Machine-learning estimates, not calculations

ML-r²SCAN+rVV10 gives ZrNi3 (0001)/MnIr (110) an interface separation energy of 4.4 J/m^2. ML-r²SCAN+rVV10 predicts that Fm-3m Rb2O(100) on Immm Li2PdO2(001) has an interface separation energy of 0.4 J/m^2. ML-r²SCAN+rVV10 predicts that P63/mmc Co(10-11) on I-42d CuAlS2(101) (remark: this method failed a lab check: work of separation) has an interface separation energy of 1.8 J/m^2. ML-r²SCAN+rVV10 gives HfW2 (100)/MgAg (100) an interface separation energy of 3.3 J/m^2. ML-r²SCAN+rVV10 gives P4/mmm CuAu(110) on Fm-3m Co2MnSi(111) an interface separation energy of 3.3 J/m^2. ML-r²SCAN+rVV10 gives Os (10-11)/Al (111) an interface separation energy of 5.2 J/m^2. ML-r²SCAN+rVV10 gives TaN (11-20) [P-62m]/Pd (110) an interface separation energy of 2.4 J/m^2. ML-r²SCAN+rVV10 gives ErAs (100)/Bi2TeO5 (100) (remark: this method failed a lab check: work of separation) an interface separation energy of 0.9 J/m^2. ML-r²SCAN+rVV10 predicts that Na2O (111)/GeS2 (001) has an interface separation energy of 0.3 J/m^2. ML-r²SCAN+rVV10 predicts that MoSi2 (101)/Pt (111) has an interface separation energy of 4.6 J/m^2. ML-r²SCAN+rVV10 predicts that Al(001) on YPO4(100) (zircon structure) (remark: this method failed a lab check: a work of adhesion's change between two substrates) has a work of interfacial separation per unit area of 0.8 J/m^2. ML-r²SCAN+rVV10 predicts that Ca3SiO (100)/PdS (110) has an interface separation energy of 2.3 J/m^2. ML-r²SCAN+rVV10 gives Ta5N6 (0001)/PrB6 (111) an interface separation energy of 2.2 J/m^2. ML-r²SCAN+rVV10 gives FeAl3Si2 (110)/NbRh3 (111) an interface separation energy of 4.3 J/m^2. ML-r²SCAN+rVV10 gives CaHI (001)/RuSe2 (100) an interface separation energy of 0.6 J/m^2. ML-r²SCAN+rVV10 predicts that Mg (10-11)/CoSn2 (101) has an interface separation energy of 1.5 J/m^2. ML-r²SCAN+rVV10 gives Ni (100)/IrSi (011) an interface separation energy of 3.7 J/m^2. ML-r²SCAN+rVV10 gives Bi (01-12)/PtGe2 (110) an interface separation energy of 0.8 J/m^2. ML-r²SCAN+rVV10 gives Pm-3m YZn(111) on Pm-3m ZrRh3(111) an interface separation energy of 3.6 J/m^2. ML-r²SCAN+rVV10 predicts that Pnma SnS(100) on P63/m AcCl3(10-10) has an interface separation energy of 0.2 J/m^2. ML-r²SCAN+rVV10 predicts that NiSi (001)/ferroelectric orthorhombic ZrO2 (100) (remark: this method failed a lab check: work of separation) has an interface separation energy of 1.6 J/m^2. ML-r²SCAN+rVV10 gives the Mo (110)/Ti-terminated Ti2AlC (0001) (211 MAX type) interface (remark: this method has passed no lab check, and failed one on pairs that react) a work of interfacial separation per unit area of 5.4 J/m^2. ML-r²SCAN+rVV10 predicts that Pt (111)/Rb2HgO2 (001) (remark: this method failed a lab check: work of separation) has an interface separation energy of 0.5 J/m^2. ML-r²SCAN+rVV10 predicts that AlAs (110)/AgInS2 (110) has an interface separation energy of 1.6 J/m^2.